Surrogate-model predictions

When one Si atom in place of a host In atom and the Al_Zn substitutional defect side by side in crystalline InGaZnO4, with Ga and Zn ordered in rows is calculated with estimated HSE06, the Fermi-level-dependent binding energy at the conduction band's bottom is -0.19 eV.
When substitutional Ba on the Si sublattice paired with Fe replacing a Si atom in β-Si3N4 is calculated with ML-HSE06, the pair binding energy for a Fermi level at the valence band's top is 0.65 eV.
We ran ML-predicted HSE06 on a complex of Na in place of one Hf atom and a Be interstitial in monoclinic HfO2 and found that its equilibrium binding energy at the conduction band's bottom is 0.23 eV.
When one Mg atom in place of a host Ca atom in the first coordination shell of Cd substituting for Ca in fluorite CaF2 is calculated with ML-HSE06, the binding energy evaluated at the conduction band's bottom is 0.14 eV.
When Be on the Zr site next to Ga substituting for Hf in HfZrO4 (Pc) (an ordered alloy) is calculated with ML-estimated HSE06, the binding energy in the neutral charge state is 1.17 eV.
We ran ML-predicted HSE06 on arsenic in place of one silicon atom paired with an O_Si substitution in 4H-SiC (P63mc) and found that its binding energy of the pair in charge state +3 is -0.73 eV.
When the P-on-O substitution immediately neighbouring substitutional Re on the La site in hexagonal La2O3 (P-3m1) is calculated with ML-predicted HSE06, the neutral-state association energy is 2.69 eV.
We ran ML-HSE06 on the P_Si-Co_i pair in silicon and found that its neutral-state association energy is 0.24 eV.
We ran ML-HSE06 on Sr on Ga's site next to Ti on Ga's site in beta-Ga2O3 (C2/m) and found that its complex binding energy for total charge 0 is 0.67 eV.
When a carbon interstitial paired with an O_i interstitial in theta-Al2O3 (C2/m) is calculated with estimated HSE06, the defect-pair binding energy for C_i(+1) + O_i(0) → C_i–O_i(+1) is 1.73 eV.
We ran ML-HSE06 on substitutional N on the Ge site in the first coordination shell of the Fe interstitial in germanium and found that its binding energy with the Fermi level at the conduction band's bottom is 1.13 eV.
We ran estimated HSE06 on the first-neighbour pair formed by a single W atom replacing Al and the La_Al substitutional defect in 2H-AlN and found that its binding energy (positive if they attract) (La_Al(0) + W_Al(+3) → La_Al–W_Al(+3)) is 0.26 eV.
When a complex of a Ge_Sc substitution and interstitial Li in bixbyite Sc2O3 is calculated with estimated HSE06, the neutral binding energy is 2.85 eV.
We ran ML-predicted HSE06 on the nearest-neighbour configuration of an empty N lattice site and the In_Ga substitutional defect in wurtzite GaN and found that its binding energy of the complex formed via In_Ga(0) + v_N(+1) → In_Ga–v_N(+1) is 0.57 eV.
We ran ML-HSE06 on selenium replacing a nitrogen atom beside carbon in place of one boron atom in bulk hexagonal BN and found that its neutral complex dissociation energy is 2.24 eV.
When a complex of La at a Sn site and a Li_Sn substitution in alpha-SnO (P4/nmm) is calculated with ML-estimated HSE06, the binding energy of the neutral pair is 1.1 eV.